Within ML-r²SCAN, the (130) facet of magnesium copper oxide MgCuO2 (space group Cmmm, #65) is found to have an ionization energy of 4.49 eV.